{"compound": "ZrIrAs", "space_group": "F-43m", "system": "Ge on As's site", "method": "ML-r²SCAN with HSE06 band edges", "remark": "further charges may be stable", "charge-state transition level (+1/0) referenced to the VBM [eV]": 0.03}
{"compound": "Bi14 O36 S5", "space_group": "C2, no. 5", "system": "O interstitial (O_i)", "method": "ML-HSE", "remark": "further charges may be stable", "charge-state transition level (+1/0) referenced to the VBM [eV]": 0.85}
{"compound": "B1 Li3 S3", "space_group": "Pnma, no. 62", "system": "vanadium at the Li position", "method": "ML-HSE", "remark": "further charges may be stable", "charge-state transition level (+1/0) referenced to the VBM [eV]": 2.77}
{"compound": "Mo1 O4 S19 W11", "space_group": "P1, no. 1", "system": "H interstitial (H_i)", "method": "ML-r²SCAN+rVV10 with HSE06 band edges", "remark": "further charges may be stable", "charge-state transition level (+1/0) referenced to the VBM [eV]": 1.20}
{"compound": "Be2Ge2PAs3", "space_group": "C2", "system": "Al on Be's site", "method": "ML-r²SCAN with HSE06 band edges", "remark": "further charges may be stable", "charge-state transition level (+1/0) referenced to the VBM [eV]": 1.29}
{"compound": "Au1 O16 Zr7", "space_group": "P1, no. 1", "system": "O vacancy (V_O)", "method": "ML-DD-RSH-CAM", "remark": "further charges may be stable", "charge-state transition level (+1/0) referenced to the VBM [eV]": 1.84}
{"compound": "Rb4 S6 V1 Zr1", "space_group": "P-1, no. 2", "system": "Ge at the vanadium position (Ge_V)", "method": "ML-r²SCAN+rVV10 with HSE06 band edges", "remark": "further charges may be stable", "charge-state transition level (+1/0) referenced to the VBM [eV]": 0.56}
{"compound": "Ag2 Ba1 Mg1 O8 V2", "space_group": "P-3, no. 147", "system": "N at the O position (N_O)", "method": "ML-DD-RSH-CAM", "remark": "further charges may be stable", "charge-state transition level (+1/0) referenced to the VBM [eV]": 1.66}
{"compound": "BaZnAsF", "space_group": "P4/nmm", "system": "Er on Ba's site", "method": "ML-HSE", "remark": "further charges may be stable; 4f levels left out", "charge-state transition level (+1/0) referenced to the VBM [eV]": 1.04}
{"compound": "In1 P2", "space_group": "P43212, no. 96", "system": "P vacancy (V_P)", "method": "ML-DD-RSH-CAM", "remark": "further charges may be stable", "charge-state transition level (+1/0) referenced to the VBM [eV]": 0.83}
{"compound": "Hg3 Na2 S4", "space_group": "Pbca, no. 61", "system": "Na interstitial (Na_i)", "method": "ML-r²SCAN+rVV10 with HSE06 band edges", "remark": "further charges may be stable", "charge-state transition level (+1/0) referenced to the VBM [eV]": 2.29}
{"compound": "Ca1 O12 S3 Sn1", "space_group": "R3, no. 146", "system": "O vacancy (V_O)", "method": "ML-HSE", "remark": "further charges may be stable", "charge-state transition level (+1/0) referenced to the VBM [eV]": 1.55}
{"compound": "Ba5Pt2O9", "space_group": "P321", "system": "N on O's site", "method": "ML-DD-RSH-CAM", "remark": "further charges may be stable", "charge-state transition level (+1/0) referenced to the VBM [eV]": 1.02}
{"compound": "F6 Mo1", "space_group": "C2/m, no. 12", "system": "F vacancy (V_F)", "method": "ML-DD-RSH-CAM", "remark": "further charges may be stable", "charge-state transition level (+1/0) referenced to the VBM [eV]": 5.72}
{"compound": "Al32 Ni1 Sb32", "space_group": "P-43m, no. 215", "system": "Ni-on-Sb antisite defect (Ni_Sb)", "method": "ML-r²SCAN with HSE06 band edges", "remark": "further charges may be stable", "charge-state transition level (+1/0) referenced to the VBM [eV]": 0.18}
{"compound": "B1 Cu1 S2", "space_group": "P21/c, no. 14", "system": "S vacancy (V_S)", "method": "ML-DD-RSH-CAM", "remark": "further charges may be stable", "charge-state transition level (+1/0) referenced to the VBM [eV]": 0.89}
{"compound": "anti-K2NiF4-type Ca4Bi2O", "system": "F at the O position (F_O)", "method": "ML-HSE", "remark": "further charges may be stable", "charge-state transition level (+1/0) referenced to the VBM [eV]": 1.39}
{"compound": "Ti2SnO5", "space_group": "P-3", "system": "Sn vacancy", "method": "ML-HSE", "remark": "further charges may be stable", "charge-state transition level (+1/0) referenced to the VBM [eV]": 0.23}
{"compound": "Ga2 Ge2 O8 Sr1", "space_group": "P21/c, no. 14", "system": "F at the O position (F_O)", "method": "ML-DD-RSH-CAM", "remark": "further charges may be stable", "charge-state transition level (+1/0) referenced to the VBM [eV]": 5.98}
{"compound": "Cu3 Ga1 In2 O6", "space_group": "C2, no. 5", "system": "In-on-Cu antisite defect (In_Cu)", "method": "ML-HSE", "remark": "further charges may be stable", "charge-state transition level (+1/0) referenced to the VBM [eV]": 1.30}
{"compound": "Ca1 Cd1 S1 Se1", "space_group": "P3m1, no. 156", "system": "S vacancy (V_S)", "method": "ML-DD-RSH-CAM", "remark": "further charges may be stable", "charge-state transition level (+1/0) referenced to the VBM [eV]": 1.83}
{"compound": "C2H11N2O4P", "space_group": "P21/c, no. 14", "system": "O vacancy (V_O)", "method": "ML-HSE", "remark": "further charges may be stable", "charge-state transition level (+1/0) referenced to the VBM [eV]": 2.60}
{"compound": "C4HF3N2O", "space_group": "Pnma, no. 62", "system": "Zr at the H position (Zr_H)", "method": "ML-HSE", "remark": "further charges may be stable", "charge-state transition level (+1/0) referenced to the VBM [eV]": 3.22}
{"compound": "Ga6 O14 Sr5", "space_group": "P21/c, no. 14", "system": "Si at the Ga position (Si_Ga)", "method": "ML-HSE", "remark": "further charges may be stable", "charge-state transition level (+1/0) referenced to the VBM [eV]": 4.79}
{"compound": "ThNI", "space_group": "P4/nmm", "system": "O on N's site", "method": "ML-HSE", "remark": "further charges may be stable", "charge-state transition level (+1/0) referenced to the VBM [eV]": 3.70}
{"compound": "Al6 O11 Sn1", "space_group": "C2/m, no. 12", "system": "Al vacancy (V_Al)", "method": "ML-HSE", "remark": "further charges may be stable", "charge-state transition level (+1/0) referenced to the VBM [eV]": 0.81}
{"compound": "C2 Cu1 N3", "space_group": "Cmcm, no. 63", "system": "Li interstitial (Li_i)", "method": "ML-r²SCAN+rVV10 with HSE06 band edges", "remark": "further charges may be stable", "charge-state transition level (+1/0) referenced to the VBM [eV]": 2.83}
{"compound": "Mn1 N2 Sr1", "space_group": "P-1, no. 2", "system": "Mn vacancy (V_Mn)", "method": "ML-HSE", "remark": "further charges may be stable", "charge-state transition level (+1/0) referenced to the VBM [eV]": 0.77}
{"compound": "Al2CS", "space_group": "P-4m2", "system": "Si on Al's site", "method": "ML-r²SCAN with HSE06 band edges", "remark": "further charges may be stable", "charge-state transition level (+1/0) referenced to the VBM [eV]": 1.11}
{"compound": "Li3TaS4", "space_group": "P-43m", "system": "interstitial Li", "method": "ML-r²SCAN+rVV10 with HSE06 band edges", "remark": "further charges may be stable", "charge-state transition level (+1/0) referenced to the VBM [eV]": 3.40}
{"compound": "ordered CaSe0.2S0.8", "space_group": "C2/m, no. 12", "system": "F at the Se position (F_Se)", "method": "ML-DD-RSH-CAM", "remark": "further charges may be stable", "charge-state transition level (+1/0) referenced to the VBM [eV]": 3.77}
{"compound": "Ge1 Ni2 O4", "space_group": "I-42d, no. 122", "system": "O interstitial (O_i)", "method": "ML-r²SCAN with HSE06 band edges", "remark": "further charges may be stable", "charge-state transition level (+1/0) referenced to the VBM [eV]": 0.87}